Within ML-r²SCAN+rVV10, the Ni(111)/OsB₂(110) (ruthenium diboride structure) interface (remark: this method failed a lab check) is found to have a W_sep of 4.34 J/m^2.
Within ML-r²SCAN+rVV10, the AgMg(110)/InTaO₄(010) (wolframite structure) interface (remark: this method failed a lab check) is found to have a W_sep of 1.61 J/m^2.
the Pd(111)/ZrSi(210) (FeB structure) interface was studied in ML-r²SCAN+rVV10 (remark: this method failed a lab check), where its W_sep equals 4.26 J/m^2.
Within ML-r²SCAN+rVV10, the TiAl(101)/MoSi₂(001) (molybdenum disilicide structure) interface (remark: this method failed a lab check) is found to have a W_sep of 3.67 J/m^2.
the Cr(110)/YPO₄(100) (zircon structure) interface was studied in ML-r²SCAN+rVV10 (remark: this method failed a lab check), where its W_sep equals 1.10 J/m^2.
Within ML-r²SCAN+rVV10, Co(0001) on MgAl2O4(001) (spinel structure) (remark: this method failed a lab check) is found to have a W_sep of 0.89 J/m^2.
Within ML-r²SCAN+rVV10, the K(110)/IrO₂(100) (rutile structure) interface (remark: this method failed a lab check) is found to have a W_sep of 2.10 J/m^2.
Nb(110) on Al-ended Ta2AlC(0001) (211 MAX structure) was studied in ML-r²SCAN+rVV10 (remark: this method failed a lab check), where its W_sep equals 4.14 J/m^2.
Within ML-r²SCAN+rVV10, the Bi(0001)/ZrO₂(210) (polar orthorhombic hafnia structure) interface (remark: this method failed a lab check) is found to have a W_sep of 0.48 J/m^2.
Sb(0001) on ZrO2(210) (polar orthorhombic hafnia structure) was studied in ML-r²SCAN+rVV10 (remark: this method failed a lab check), where its W_sep equals 0.47 J/m^2.
the Ag(001)/B-terminated AlB₂(0001) (aluminium diboride structure) interface was studied in ML-r²SCAN+rVV10 (remark: this method failed a lab check), where its W_sep equals 2.25 J/m^2.
the Cu(111)/BaO(110) (rock salt structure) interface was studied in ML-r²SCAN+rVV10 (remark: this method failed a lab check), where its W_sep equals 1.04 J/m^2.
Within ML-r²SCAN+rVV10, the Ru(0001)/TaSi₂(101̄1) (C40 structure) interface (remark: this method failed a lab check) is found to have a W_sep of 4.55 J/m^2.
the TiAl(101)/ThO₂(110) (fluorite structure) interface was studied in ML-r²SCAN+rVV10 (remark: this method failed a lab check), where its W_sep equals 1.37 J/m^2.
the Sb(0001)/Al₂O₃(100) (β-gallia structure) interface was studied in ML-r²SCAN+rVV10 (remark: this method failed a lab check), where its W_sep equals 0.26 J/m^2.
Re(0001) on Ta2O5(111) (B-type pentoxide structure) was studied in ML-r²SCAN+rVV10 (remark: this method failed a lab check), where its W_sep equals 1.50 J/m^2.